Estimates, from a fitted model

Columns: ML-estimated second-order elastic constant C33 [gigapascals]; ML-estimated shear modulus [gigapascals]; ML-estimated volume per atom [Å³]; ML-estimated total thermal conductivity [W/(m K)]; ML-estimated thermal expansion coefficient [10⁻⁶/K]
TbCo2Ni2: 217 48.7 14.32 24.7 11.8
Mg0.056Hf0.056Al0.817In0.071P: 128 38.4 21.1 7.5 4.2
SnZrO3: 30.0 27.0 16.88 6.2 12.7
Zn0.0515Sr0.0045Hf0.056Ga0.888N: 327 96 11.87 16.1 4.6
OsAs: 345 99 15.30 10.4 8.1
LuNi2Au2C: 254 51 14.18 15.9 11.0
Dy2WAl4B2: 236 91 16.02 17.1 9.3
Mg4Ti3: 97 34.1 20.1 18.8 14.7
manganese disilicide (MnSi2): 349 119 12.21 10.3 11.0
V5GeO2: 345 98 11.67 5.4 10.3
Sn0.98Al0.02: 82 18.0 28.3 37.5 17.6
CsTaO3: 105 40.2 17.42 3.24 13.1
P41212 ZnP1.25As0.75: 108 36.4 21.0 4.93 8.1
I4/mmm HoFe2Te2C: 86 33.5 18.74 3.09 11.2
P3121 FePS4: 45.4 18.3 20.8 3.36 14.1
NaVTe3: 33.0 8.6 28.7 0.87 23.3